{"formula": "CdBr2", "sg": "R-3m", "xc": "ML-r2SCAN+rVV10", "electron mass (along c) [m_e]": 0.37}